Machine-learning estimates, not calculations

crystal, theory, remark, W_sep [J m-2]
Fd-3m HfW2(111)/P-3m1 MgO2H2(0001) interface, ML-predicted r²SCAN+rVV10, this method failed a lab check: work of separation, 1.45
P2/c NiWO4(120)/R-3m Al4C3(0001) interface, ML-predicted r²SCAN+rVV10, -, 1.21
Pm-3m Pd3Sn(111)/R-3m Y2C(0001) interface, ML-predicted r²SCAN+rVV10, -, 3.16
I-42d CuAlS2(101)/R-3 CaSnF6(01-12) interface, ML-predicted r²SCAN+rVV10, -, 0.8
C2/c Li3TaO4(001)/Fd-3m MgAl2O4(100) interface, ML-predicted r²SCAN+rVV10, -, 1.6
P6/mmm AlB2(0001)/Pm-3n Nb3Te(100) interface, ML-predicted r²SCAN+rVV10, -, 3.83
F-43m GaSb(100)/I-42m Cu2CdSiTe4(001) interface, ML-predicted r²SCAN+rVV10, -, 1.21
Pm-3m YZn(110)/Pm-3m RbGeI3(110) interface, ML-predicted r²SCAN+rVV10, this method failed a lab check: work of separation, 1.69
W(110)/rutile-structured RuO2(100) interface, ML-predicted r²SCAN+rVV10, "this method has passed no lab check, and failed one on pairs that react", 4.39
Fm-3m Co2MnAl(100)/P6/mmm LaZn5(0001) interface, ML-predicted r²SCAN+rVV10, -, 3.4
Pm-3m YZn(100)/I4_1/amd Sn(110) interface, ML-predicted r²SCAN+rVV10, -, 2.48
Fm-3m Au(110) on Cmcm CaPtO3(110), ML-predicted r²SCAN+rVV10, this method failed a lab check: work of separation, 1.89
P6/mmm TaB2(10-11)/Fm-3m InTe(111) interface, ML-predicted r²SCAN+rVV10, -, 1.23
Al(001) on CaTiO3(100) (orthorhombic perovskite structure), ML-predicted r²SCAN+rVV10, this method failed a lab check: a work of adhesion's change between two substrates, 1.12
Fd-3m LuRh2(110) on P-3m1 Rb2PtC2(10-10), ML-predicted r²SCAN+rVV10, this method failed a lab check: work of separation, 0.76
P6/mmm TaB2(10-11)/Fm-3m K2Pt(110) interface, ML-predicted r²SCAN+rVV10, this method failed a lab check: work of separation, 1.37
Pnnm CuSe2(010) on Cmcm Y3Ge4(001), ML-predicted r²SCAN+rVV10, -, 2.02
P63/mmc Ti(10-10) on Pnma IrGe(001), ML-predicted r²SCAN+rVV10, -, 4.6
Imm2 Cu2SnTe3(101)/Pmmn RuB2(001) interface, ML-predicted r²SCAN+rVV10, -, 2.39
I-42m Zr3GeO8(001) on Pca21 ZrO2(110), ML-predicted r²SCAN+rVV10, -, 2.06
C2/m Ni3Sn4(100)/P-3m1 PdTe2(0001) interface, ML-predicted r²SCAN+rVV10, -, 1.72
P4_32_12 Cu2S(100)/Pnma LaFeO3(100) interface, ML-predicted r²SCAN+rVV10, -, 0.69
Pca2_1 PtGeSe(010)/C2/m Ga2O3(100) interface, ML-predicted r²SCAN+rVV10, -, 0.4
Pb(001)/ruthenium diboride-structured OsB2(110) interface, ML-predicted r²SCAN+rVV10, "this method has passed no lab check, and failed one on pairs that react", 1.61